Estimates, from a fitted model

ML-estimated band-gap energy [eV]
LiBi<sub>0.9</sub>Sb<sub>0.1</sub>Se<sub>2</sub>: 0.37
RbTbHgS<sub>3</sub>: 3.01
BiN<sub>6</sub>Si<sub>8</sub>Br<sub>4.5</sub>O<sub>0.5</sub>: 2.74
CaTi2Co2O8: 1.68
Ag<sub>2</sub>CdSiTe<sub>4</sub>: 1.43
C<sub>10</sub>H<sub>7</sub>NS<sub>2.9</sub>O<sub>0.1</sub> (#14): 1.98
Na<sub>3</sub>GaAs<sub>2</sub>: 1.10
La<sub>2</sub>VBiO<sub>6</sub>: 1.14